Rough figures, taken from calculations and perturbed at random

Formula	Space group	System	Theory	Remark	Result
4H-SiC	-	Bi_Si–V_Si pair in the -2 charge state, unpaired electrons: 1	approximate HSE06	-	migration barrier (within the (0 0 1) plane) 3.74 eV
BN	P63/mmc	diffusing Hf interstitials with charge +2, hexagonal, unpaired electrons: 2	approximate HSE06	-	rate-limiting migration barrier (within the (0 0 1) plane) 0.37 eV
CdTe	-	substitutional Cl on the Te sublattice diffusing with a Te vacancy in the +1 charge state, zinc-blende	approximate HSE06	The lowest form's or the saddle's largest moves, in the smaller cell and then in HSE06, add up to over 0.8 Å, so HSE06's value is less sure	activation energy for migration (in all three dimensions) 2.19 eV